Estimates, from a fitted model

For each compound: ML-estimated atomic volume Ω [Å³]; ML-estimated linear thermal expansion coefficient [10⁻⁶ K⁻¹]; ML-estimated rigidity modulus [gigapascals]; ML-estimated formation enthalpy [eV/atom]
Cs3AlCl6 = 34.1 37.6 6.1 -2.2
AsO5SnV = 13.18 10.4 43.0 -1.9
Sr4EuB3O10 = 13.48 9.2 41.1 -3.2
Au2Co = 15.07 16.6 42.7 0.09
Cl6Li2Pt = 20.7 34.0 11.3 -1.3
Ge2NiSe14Y6 = 23.5 11.7 27.8 -1.5
SmFeNi2O5 = 11.08 10.2 68 -2.1
Se2Sr = 28.1 17.0 23.3 -1.5
CaGeO5Ru = 12.00 8.7 53 -2.1
RbTbF5 = 15.61 23.4 15.6 -3.7
CoN2Zr = 10.91 9.0 115 -1.0
NiPRh = 11.91 12.0 79 -0.67
CeGaP = 22.4 13.0 44.5 -1.1
Ba2Cd4S3Se3 = 27.2 12.0 20.6 -1.3
AgB3Be2O7 = 9.69 7.0 58 -2.5
Co10Ge3H4O18 (No. 34) = 10.23 11.7 46.8 -1.4